Estimates for ideal, clean interfaces

When P213 RhSi(100) on Cmce Ga(100) is calculated with ML-estimated r2SCAN+rVV10, the work of separation is 1.91 J/m².

When cubic Fe<sub>4</sub>N(100) on top of B2 TiRe(111) is calculated with ML-estimated r2SCAN+rVV10, the work of separation is 5.37 J/m².

When tetragonal FePd(101) on top of rutile IrO<sub>2</sub>(101) is calculated with ML-estimated r2SCAN+rVV10, the work of separation is 3.5 J/m².

We ran ML-estimated r2SCAN+rVV10 on tetragonal Zr<sub>2</sub>Ni(211) on top of cubic BP(100) (remark: this method failed a lab check: work of separation) and found that its work of separation is 4.27 J/m².

When hexagonal LaZn<sub>5</sub>(0001) on top of monoclinic NbSb<sub>2</sub>(10-1) is calculated with ML-estimated r2SCAN+rVV10, the work of separation is 1.75 J/m².

When cubic Ir(110) on top of tetragonal NbTe<sub>4</sub>(100) is calculated with ML-estimated r2SCAN+rVV10, the work of separation is 2.13 J/m².

We ran ML-estimated r2SCAN+rVV10 on orthorhombic Ag<sub>2</sub>BaSnS<sub>4</sub>(001) on top of tetragonal CdSnP<sub>2</sub>(110) and found that its work of separation is 0.47 J/m².

We ran ML-estimated r2SCAN+rVV10 on a film of Li(110) on YF<sub>3</sub>(010) (remark: this method failed a lab check: a work of adhesion's change between two substrates) and found that its work of separation is 0.72 J/m².

When body-centered tetragonal In(001) on top of orthorhombic Ti<sub>9</sub>Se<sub>2</sub>(010) is calculated with ML-estimated r2SCAN+rVV10, the work of separation is 1.91 J/m².

We ran ML-estimated r2SCAN+rVV10 on Fm-3m ZrC(100) on I-42m Cu2WS4(001) (remark: this method failed a lab check: work of separation) and found that its work of separation is 0.45 J/m².

We ran ML-estimated r2SCAN+rVV10 on a film of Pd(001) on Ta-terminated Ta<sub>2</sub>B(001) (remark: this method has passed no lab check, and failed one on pairs that react) and found that its work of separation is 5.52 J/m².

When Pnma Ir3Si4(100) on Pbam Bi2Al4O9(010) is calculated with ML-estimated r2SCAN+rVV10 (remark: this method failed a lab check: work of separation), the work of separation is 1.08 J/m².